# Approximate values from a learned model for possibly hypothetical materials

ML-r²SCAN predicts that SnCaHo (space group I4/mmm) has a C44 of 27.2 GPa.
ML-r²SCAN predicts that C$_{12}$H$_9$InO$_6$ (space group Pmc2$_1$) has a C44 of 9.0 GPa.
ML-r²SCAN gives CaB$_{12}$C$_2$ (space group C2/c) a C44 of 189.4 GPa.
ML-r²SCAN predicts that GaAu$_2$ (space group I4/mmm) has a C44 of 18.1 GPa.
ML-r²SCAN predicts that Cu$_2$PdLa (space group Cmcm) has a C44 of 22.6 GPa.
ML-r2SCAN+U gives Co$_3$Zn$_2$O$_8$ (space group C2/m) a C44 of 70.9 GPa.
ML-r²SCAN predicts that Au$_8$Ag$_4$Ga$_4$Zn$_5$ (space group I4/mmm) has a C44 of 25.4 GPa.
ML-r2SCAN+rVV10 gives Ca6TeS5 (space group C2/m) a C44 of 48.8 GPa.
ML-r²SCAN predicts that Mg$_5$YBa$_4$ (space group P1) has a C44 of 14.5 GPa.
ML-r²SCAN gives Ti$_8$Cu$_4$Ce (space group I4/mmm) a C44 of 53.4 GPa.
ML-r²SCAN gives Ga$_2$RuLa$_2$ (space group C2/m) a C44 of 32.8 GPa.
ML-r²SCAN gives Pd$_{15}$Hf (space group Pm$\bar{3}$m) a C44 of 85.1 GPa.
ML-r²SCAN predicts that Mo$_2$Sn$_{10}$In$_5$V (space group C2/m) has a C44 of 30.8 GPa.
ML-r²SCAN gives Al$_3$InPd$_4$ (space group R3) a C44 of 59.5 GPa.
ML-r²SCAN gives Zn$_5$Cu$_2$La (space group Immm) a C44 of 33.2 GPa.
ML-r²SCAN predicts that Cu$_3$ZnLa$_8$F$_2$ (space group Pmma) has a C44 of 18.5 GPa.